{"compound": "glassy P₃₈H₃₀N₃₂ (ρ = 1.985 g/cm³)", "method": "ML-r²SCAN+rVV10", "remark": "a learned potential made the glass", "formation energy per atom [eV per atom]": -0.42}
{"compound": "amorphous Hf71Al29 oxynitride with 18% N", "method": "ML-r²SCAN+rVV10", "remark": "a learned potential made the glass", "formation energy per atom [eV per atom]": -3.20}
{"compound": "glassy 78.8SiO₂-18.2B₂O₃-3In₂O₃ (mol%)", "method": "ML-r²SCAN+rVV10", "remark": "a learned potential made the glass", "formation energy per atom [eV per atom]": -2.78}
{"compound": "glassy La₀.₅₆Al₀.₂₄Zr₀.₂O₁.₂₂₄N₀.₂₅₁", "method": "ML-r²SCAN+rVV10", "remark": "a learned potential made the glass", "formation energy per atom [eV per atom]": -3.22}
{"compound": "glassy Si₃₉Zr₃₃H₂₀O₈ (ρ = 2.064 g/cm³)", "method": "ML-r²SCAN+rVV10", "remark": "a learned potential made the glass", "formation energy per atom [eV per atom]": -0.71}
{"compound": "amorphous Si63B20Zn17 oxide", "method": "ML-r²SCAN+rVV10", "remark": "a learned potential made the glass", "formation energy per atom [eV per atom]": -2.69}
{"compound": "non-crystalline W₇₀Mo₁₇Si₁₃", "method": "ML-r2SCAN", "remark": "a learned potential made the glass", "formation energy per atom [eV per atom]": 0.27}
{"compound": "amorphous Sb43Ge20Te37", "method": "ML-r²SCAN+rVV10", "remark": "a learned potential made the glass", "formation energy per atom [eV per atom]": 0.08}
{"compound": "glassy W₇₄B₁₇N₉", "method": "ML-r2SCAN", "remark": "a learned potential made the glass", "formation energy per atom [eV per atom]": 0.16}
{"compound": "glassy Hf₀.₆₂Ga₀.₃₈O₀.₈₄₉N₀.₆₄₁", "method": "ML-r²SCAN+rVV10", "remark": "a learned potential made the glass", "formation energy per atom [eV per atom]": -2.32}
{"compound": "amorphous Ge64Sb9Te23Se4", "method": "ML-r²SCAN+rVV10", "remark": "a learned potential made the glass", "formation energy per atom [eV per atom]": 0.12}
{"compound": "glassy 43.5B₂O₃-41.7Al₂O₃-14.8ZnO (mol%)", "method": "ML-r²SCAN+rVV10", "remark": "a learned potential made the glass", "formation energy per atom [eV per atom]": -2.77}
{"compound": "glassy Ga₂₀Se₈₀", "method": "ML-r²SCAN+rVV10", "remark": "a learned potential made the glass", "formation energy per atom [eV per atom]": -0.23}
{"compound": "amorphous Si83Ca15Mg2 oxide", "method": "ML-r²SCAN+rVV10", "remark": "a learned potential made the glass", "formation energy per atom [eV per atom]": -3.03}
{"compound": "amorphous Zr60Nb32Al8 oxide", "method": "ML-r²SCAN+rVV10", "remark": "a learned potential made the glass", "formation energy per atom [eV per atom]": -3.35}
{"compound": "glassy Co₃₄B₄₈Ga₉O₉", "method": "ML-r2SCAN", "remark": "a learned potential made the glass", "formation energy per atom [eV per atom]": -0.16}